Approximate values: calculated results with some random noise added.

Our approximate HSE estimate of the metastable transition level below conduction band (+1/0) for a C–Mg defect pair (CO–MgZr) in monoclinic ZrO2 is 1.84 eV.
For H in an interfacial interstitial site of the GaAs/Ge(001) heterostructure (incorporated dose: 0.78x10^14 at/cm2) (remark: another sort of site lies lower), the segregation energy (from the interior of Ge) at the approximate r²SCAN level of theory is about -0.2 eV.
The hole barrier from the lower sheet into the upper obtained with approximate r2SCAN+rVV10 with HSE06 band edges for a MoSe2/PbFI heterobilayer (remark: this method failed a lab check: barrier for holes) is about -1.4 eV.
System: a Σ7(123) molybdenum grain boundary with the atoms at the large-volume site and the small-volume site removed; functional: approximate r²SCAN; segregation energy per defect: about -3.13 eV.
Using approximate r²SCAN, we find that the transition level above valence band (-3/-4) for Mg on Al's site next to a vacancy of Al in theta-Al2O3 (C2/m) (remark: Mg_Al–v_Al(-3) may not be converged; Mg_Al–v_Al(-4) may not be converged; Mg_Al–v_Al can rearrange into a lower defect) is about 2.51 eV.
Result for vacancy-mediated N diffusion on the O sublattice in corundum Al2O3 (q=+1), approximate r²SCAN level, migration barrier (in all three dimensions): 2.45 eV.
